Estimates, from a fitted model

# ML-estimated fundamental gap [eV]; ML-estimated thermal conductivity [W/(m K)]
Ba₅As₃O₁₂F | 5.5 1.72
Cd0.8In2.1Ag0.095Cu0.005Te4 | 1.0 1.09
As₄Se₅ | 1.9 1.25
CsZn₄In₅Se₁₂ | 2.0 1.24
CsRhO2 | 1.7 3.97
La4AlSbS9 | 2.3 0.80
BaCu₀.₉₅Ag₀.₀₅SF [P4/nmm, no. 129] | 3.2 1.34
Rb₄CuBi₂F₁₂ | 3.2 0.92
Pr₁.₉La₀.₁O₃ | 4.3 2.16
CsNbSe2S7 | 1.8 0.90
Ru₀.₉₄I₀.₀₆S₁.₉ | 1.3 13.0
Ga₃Ag₃Ge₇Se₁₈S₂ | 2.2 0.57
BiV3(HgO4)3 | 2.5 1.06
LaSnSbSe | 0.30 5.01
OsPTe | 0.9 12.0
DyY₂CoO₆ | 2.3 2.54
Rb₃Ta₂AsSe₁₁ | 1.5 0.61
RbCoI₃ | 2.1 0.67
Sr₃PrYS₆ | 2.8 1.06
RbB₃P₂S₁₀ | 3.5 1.80
FeGa₂.₉₂Al₀.₀₈ | 0.41 3.33
Co₃In₁.₈₄Al₀.₁₆Se₂ [R3̄m, no. 166] | 0.46 1.81
Li₄P₃ | 1.7 3.16
Ti₀.₉₄Rh₀.₀₆PO₄ [Cmcm, no. 63] | 2.4 3.78